Estimated by a model fitted to DFT

At the ML-predicted HSE06 level, a complex of boron on the carbon site and beryllium substituting for silicon in 3C-SiC (remark: shallow levels aren't counted) shows a transition level above valence band (0/-1) of 0.56 eV.
According to surrogate HSE06, Re on the Hf sublattice and the Si_Hf substitutional defect side by side in monoclinic HfO2 (remark: shallow levels aren't counted) has a ε(0/-1) referenced to the valence band edge of 4.61 eV.
At the surrogate HSE06 level, Ga substituting for Al immediately neighbouring substitutional As on the N site in 2H-AlN (remark: shallow levels aren't counted) shows a +2/+1 level relative to the VBM of 0.72 eV.